Surrogate-model predictions

crystal; method; remark; work of separation [J/m^2]
PdAs2 (111) (Pa-3)/Ta2AlC (0001) (P63/mmc); surrogate r2SCAN+rVV10; -; 3.7
Ge2Sb2Te5 (0001) (P-3m1)/HfSe3 (001) (P21/m); surrogate r2SCAN+rVV10; -; 0.3
VB2 (10-11) (P6/mmm)/BaSnO3 (110) (Pm-3m); surrogate r2SCAN+rVV10; this method failed a lab check: work of separation; 2.3
YbIn (110) (Pm-3m)/Ti3AlC (110) (Pm-3m); surrogate r2SCAN+rVV10; -; 2.9